Formula & Functional & Remark & ⟨CN⟩ \\
\hline
amorphous Si86N14 at 2.351 g/cm³ & ML-r²SCAN+rVV10 & a learned potential made the glass; the potential biases the coordination & 4 \\
glassy tantalum-niobium-boron-phosphorus (21 at.% Ta, 9 at.% Nb, 59 at.% B and 11 at.% P) & ML-r2SCAN & a learned potential made the glass & 9 \\
melt-quenched amorphous iron-palladium (84 at.% Fe and 16 at.% Pd) & ML-r2SCAN & a learned potential made the glass & 12 \\
glassy indium-germanium-tellurium-selenium (10 at.% In, 39 at.% Ge, 25 at.% Te and 26 at.% Se) & ML-r²SCAN+rVV10 & a learned potential made the glass & 3 \\
glassy iron-tantalum-boron-nitrogen (44 at.% Fe, 40 at.% Ta, 10 at.% B and 6 at.% N) & ML-r2SCAN & a learned potential made the glass & 12 \\
amorphous P40N54H6 at 2.849 g/cm³ & ML-r²SCAN+rVV10 & a learned potential made the glass; the potential biases the coordination & 3 \\
glassy phosphorus-tellurium-selenium (15 at.% P, 46 at.% Te and 39 at.% Se) & ML-r²SCAN+rVV10 & a learned potential made the glass & 2 \\
glassy silver-tantalum-sulfur (65 at.% Ag, 8 at.% Ta and 27 at.% S) & ML-r²SCAN+rVV10 & a learned potential made the glass & 8 \\
glassy germanium-tellurium-selenium (20 at.% Ge, 72 at.% Te and 8 at.% Se) & ML-r²SCAN+rVV10 & a learned potential made the glass & 2 \\
glassy SiC:H (29 at.% Si, 21 at.% C and 50 at.% H, 2.136 g/cm3) & ML-r²SCAN+rVV10 & a learned potential made the glass; the potential biases the coordination & 4 \\
amorphous Sb5S90Te5 & ML-r²SCAN+rVV10 & a learned potential made the glass & 2 \\
glassy SiB18.25C5.75 (2.215 g/cm3) & ML-r²SCAN+rVV10 & a learned potential made the glass; the potential biases the coordination & 5 \\